ML estimates:

Calculations on a Pbcn FeAl$_{3}$Si$_{2}$(001)/Pnma InSbS$_{3}$(001) stack with ML-r2SCAN+rVV10 with HSE06 band edges (remark: this method failed a lab check) yield an n-SBH of 0.3 eV. Calculations on MgSr$_{4}$Te$_{5}$ (space group I4, No. 79) with ML-r2SCAN+rVV10 yield a compression modulus of 36 GPa. With ML-r2SCAN with HSE06 band edges, we obtain for Ag vacancy in Li2AgAs (space group Cmcm) (in the growth that favours it most) (remark: further charges may be stable) a defect formation energy with E$_{F}$ halfway between the VBM and CBM of 0.3 eV. With ML-r2SCAN+rVV10, we obtain for Sr-terminated strontium hafnate (101) covered by thallium(0001) (remark: this method failed a lab check) an interfacial cleavage energy of 0.6 J m-2. With ML-r2SCAN, we obtain for a dilute Sc solute in Cd (space group Fm-3m) an E$_{sol}$ relative to the pure solute element of -0.6 eV. Calculations on the aluminum nitride (10$\bar{1}$0)–Ir$_{2}$Si interface with ML-r2SCAN with HSE06 band edges (remark: this method failed a lab check) yield an n-SBH of 2.7 eV. With ML-r2SCAN+rVV10, we obtain for the (001) surface plane of Y$_{4}$HS$_{2}$ (space group P$\bar{4}$2m, No. 111) a surface energy σ of 1.0 J m-2. With ML-r2SCAN, we obtain for the interface between BaSn and hafnium oxide (remark: a learned potential made the glass) a work per unit area to separate the interface without relaxation of 1.8 J m-2. Calculations on amorphous Si39La39Ti12Y10 oxide with ML-HSE06 (remark: a learned potential made the glass) yield a predicted E$_{g}$ including tail states of 5.0 eV. With ML-r2SCAN, we obtain for the (001) surface plane of RaMgF$_{4}$ (space group P$\bar{1}$, No. 2) an E$_{vac}$ − E$_{VBM}$ of 7.5 eV. Calculations on the silicon(001)–TiRe interface with ML-r2SCAN with HSE06 band edges (remark: this method failed a lab check) yield an n-SBH of 0.3 eV. Calculations on Se in dilute solid solution in elemental tin (space group I4$_{1}$/amd, No. 141) with ML-r2SCAN yield an E$_{sol}$ relative to the pure solute element of -0.2 eV. With ML-r2SCAN, we obtain for a-B$_{37}$Cr$_{19}$Fe$_{34}$Hf$_{10}$ (remark: a learned potential made the glass; the modulus is about 15% above a fully relaxed glass's) a Young's modulus of 198 GPa. Calculations on AlGeSe$_{3}$ (space group R$\bar{3}$, No. 148) with ML-HSE06 yield a predicted E$_{g}$ of 2.2 eV. Calculations on Zn$_{2}$Cu$_{4}$Y$_{3}$ (space group Amm2, No. 38) with ML-r2SCAN yield a Drude plasma energy ħΩ_p of 4.1 eV. With ML-r2SCAN+rVV10, we obtain for the 1L tungsten diselenide/rhodium(110) interface an energy per unit area to separate the interface into unrelaxed slabs of 1.4 J m-2. Calculations on RhSbO$_{4}$ (space group I4$_{1}$md, No. 109) with ML-r2SCAN+rVV10 yield a compression modulus of 234 GPa. Calculations on HfAl$_{4}$O$_{8}$ (space group C2/m, No. 12) with ML-r2SCAN yield a conduction-band effective mass of 0.8 m_e. With ML-r2SCAN+rVV10, we obtain for AsOCl$_{3}$ (space group P1, No. 1) a conduction-band effective mass of 1.3 m_e. Calculations on Rb4MgSi2Se6 (space group P-1) with ML-r2SCAN (remark: without LO-TO splitting) yield a highest optical phonon frequency at Γ of 528 cm-1. Calculations on non-crystalline Ga$_{9}$Ge$_{25}$S$_{50}$Sb$_{8}$Se$_{8}$ with an ML model of a learned potential yield a density of 3.6 g/cc. Calculations on a Fm$\bar{3}$m cobalt disilicide (110)/F$\bar{4}$3m boron nitride (100) stack, coincidence cell 2 with ML-r2SCAN+rVV10 with HSE06 band edges (remark: this method failed a lab check) yield an n-SBH of 3.5 eV. Calculations on ordered RbI$_{0.5}$Cl$_{0.5}$ (space group R$\bar{3}$m, No. 166) with ML-r2SCAN+rVV10 yield a predicted E$_{g}$ of 4.4 eV. Calculations on the (100) surface plane of SnMg$_{2}$SeS$_{2}$ (space group Cmc2$_{1}$, No. 36) with an ML model of the study of adsorption in HSE06 (starting from r2SCAN's structures) yield an E$_{ads}$(S) from HSE06 of 0.7 eV.